Estimates, from a fitted model

# ML-estimated α_L [10⁻⁶/K]; ML-estimated shear modulus G [GPa]
Cl2O3 | 41 7.7
TiTlAsO5 | 9 37.7
Y6Si2B | 10 43.2
Cd0.36Zn0.64O (Fm-3m) | 14 56
Te3Mo | 13 21.6
TaZn11Sb6P3 | 11 30.8
Li3Ni2H7 | 23 33.0
Mn0.77Zn0.23O | 10 53